Values estimated by a neural network for materials that may not exist (not first-principles results).

| Formula | Space group | Theory | Result |
|---|---|---|---|
| Si2OS3 | R-3 | ML-hybrid DFT (HSE06) | electronic contribution to the dielectric constant 3.53 |
| In2Ba3Sb4 | Pnma | ML-HSEsol | electronic contribution to the dielectric constant 11.4 |
| Nb2BaO6 | Pmc2_1 | ML-DFT (r2SCAN) | ion-clamped dielectric constant (r²SCAN) 4.99 |
| Mo4Sr7O19 | C2/m | ML-hybrid DFT (HSE06) | electronic contribution to the dielectric constant 4.26 |
| Au4In4Zr3Se2S9 | P4_32_12 | ML-hybrid DFT (HSE06) | electronic contribution to the dielectric constant 10.0 |
| Cd3In2O6 | Pnnm | ML-hybrid DFT (HSE06) | electronic contribution to the dielectric constant 4.44 |
| Cr3In2O12 | Pbcn | ML-hybrid DFT (HSE06) | electronic contribution to the dielectric constant 3.14 |
| Li3As2F18 | C2/c | ML-hybrid DFT (HSE06) | electronic contribution to the dielectric constant 2.00 |
| SrK4I2Cl4 | P-6 | ML-hybrid DFT (HSE06) | electronic contribution to the dielectric constant 2.67 |
| MgAu2O4 | Fd-3m | ML-DFT (r2SCAN) | ion-clamped dielectric constant (r²SCAN) 5.71 |
| Cs2RbBi2Ta3O12 | C2/m | ML-HSE06, on the structure from r2SCAN+rVV10 | HSE06 electronic dielectric constant 3.69 |
| CaMg8Zn3Te12 | P1 | ML-DFT (r2SCAN) | ion-clamped dielectric constant (r²SCAN) 5.44 |
| SrCa3Zn8O12 | P1 | ML-DFT (r2SCAN) | ion-clamped dielectric constant (r²SCAN) 3.90 |
| SiSn2GeSe6 | R3 | ML-DFT (r2SCAN) | electronic contribution to the dielectric constant 9.7 |
| ScBiO3 | Pmc2_1 | ML-hybrid DFT (HSE06) | electronic contribution to the dielectric constant 4.98 |
| AlSrSiN3 | Pmc2_1 | ML-DFT (r2SCAN) | electronic contribution to the dielectric constant 4.56 |
| MnLaF6 | C2/c | ML-r2SCAN+U and HSE06 | electronic contribution to the dielectric constant 2.42 |
| Zr3Ba8Sb4O24 | P-42m | ML-hybrid DFT (HSE06) | electronic contribution to the dielectric constant 3.92 |
| SnCoCs2Te4 | I-42m | ML-PBEsol+U, on the structure from r2SCAN | electronic contribution to the dielectric constant 7.76 |
| Ca3RhO6 | P21/c | ML-r2SCAN and PBEsol+U | electronic contribution to the dielectric constant 10.8 |
| RuCr2BaO6 | P2_1 | ML-hybrid DFT (HSE06) | electronic contribution to the dielectric constant 5.06 |
| Sr6CaSnBi6O18 | R-3 | ML-HSE06, on the structure from r2SCANh | HSE06 electronic dielectric constant 4.12 |
| H3VO4 | Pnma | ML-DFT (r2SCAN) | electronic contribution to the dielectric constant 3.09 |
| Sr4Si2Sb2Te7Se4 | P-3m1 | ML-r2SCAN and r2SCAN+rVV10 | electronic contribution to the dielectric constant 9.2 |
| Sr2LuBiO6 | R-3 | ML-DFT (r2SCAN) | electronic contribution to the dielectric constant 4.26 |
| Bi6WO12 | R-3 | ML-hybrid DFT (HSE06) | electronic contribution to the dielectric constant 5.62 |
| VGaSnO4 | C2/m | ML-hybrid DFT (HSE06) | electronic contribution to the dielectric constant 4.90 |
| Na3Mg7P15 | Cmmm | ML-DFT (r2SCAN) | ion-clamped dielectric constant (r²SCAN) 7.22 |
| WTaBa2O6 | Fm-3m | ML-HSE06, on the structure from r2SCAN+U | electronic contribution to the dielectric constant 5.95 |
| CeKSe4 | P4/nbm | ML-hybrid DFT (HSE06) | electronic contribution to the dielectric constant 5.83 |
| Si3GeMo4O16 | P4/mcc | ML-HSE06, on the structure from r2SCAN+U | electronic contribution to the dielectric constant 5.09 |
| GeBi14Se14S9 | Pnma | ML-DFT (r2SCAN) | ion-clamped dielectric constant (r²SCAN) 13.0 |